Crystal  Symmetry  Functional  Remark  Result
Sr$_{0.5}$Pb$_{0.5}$Ti$_{0.75}$Ge$_{0.25}$O$_3$–silver niobate heterointerface, (001) orientation, at the in-plane lattice constant of KNbO$_3$  -  an ML model of a dielectric-dependent hybrid+SOC  this method failed a lab check  hole barrier from the first layer into the second 0.10 eV
β-AlGaO$_3$–β-(Al$_{0.375}$Ga$_{0.625}$)$_2$O$_3$ heterointerface, (001) orientation, at the in-plane lattice constant of β-AlIn$_{0.5}$Ga$_{0.5}$O$_3$  -  an ML model of a dielectric-dependent hybrid+SOC  this method failed a lab check  electron barrier from the first layer into the second -0.27 eV
NiCS$_3$  Pnma  ML-hybrid DFT (HSE06)  -  estimated band gap 1.52 eV
AlGaS$_3$  Cmc2$_1$  ML-r2SCAN+rVV10, quasi-harmonic to first order  -  mean linear thermal expansion at 300 K by r2SCAN 9.5 10⁻⁶/K
β-TeO$_3$(0001)/orthorhombic perovskite yttrium scandate (001) junction  -  ML-r2SCAN+rVV10  this method failed a lab check  work of separation 2.93 J/m²
InAsP (56.25% P)–AlAsSb (87.5% Sb) heterointerface, (001) orientation, at the in-plane lattice constant of GaSb  -  ML-HSE06+SOC  this method failed a lab check  electron barrier from the first layer into the second 1.11 eV
(001) YIn$_3$O$_6$ surface  P1  ML-DFT (r2SCAN)  -  ionization energy 6.01 eV
monolayer SnS on TiC(100)  -  ML-r2SCAN+rVV10 with HSE06 band edges  this method failed a lab check  electron barrier 1.35 eV
Mg$_4$Al$_6$O$_{12}$S  C2/m  ML-hybrid DFT (HSE06)  -  electronic permittivity 2.93
hexagonal yttrium disilicide (10$\bar{1}$1)/orthorhombic cadmium diphosphide (100) junction  -  ML-r2SCAN+rVV10  this method failed a lab check  work of separation 0.81 J/m²
SrZr$_{0.75}$Hf$_{0.25}$O$_3$–barium zirconate heterointerface, (001) orientation, at the in-plane lattice constant of LaInO$_3$  -  an ML model of a dielectric-dependent hybrid+SOC  this method failed a lab check  hole barrier from the first layer into the second -0.12 eV
La2Zn3Mg5  P4mm  ML-DFT-PBEsol  -  formation energy -0.16 eV per atom
Cs$_2$Ag$_2$PbBr$_6$  P2/m  ML-r2SCAN+rVV10  -  estimated band gap 2.50 eV
(010) Ca$_3$ZrZn$_3$Cu$_6$ surface  Immm  ML-DFT (r2SCAN)  -  surface energy 1.01 J/m²
(11$\bar{2}$0) IrZn$_2$Sb surface  P6$_3$cm  ML-r2SCAN+rVV10  -  surface energy 0.99 J/m²
largely disordered Cu$_3$Zr–a-ZrO$_2$ interface, with 4.5 interfacial O atoms per nm²  -  ML-DFT (r2SCAN)  a learned potential made the glass; this method failed a lab check  effective work function 3.82 eV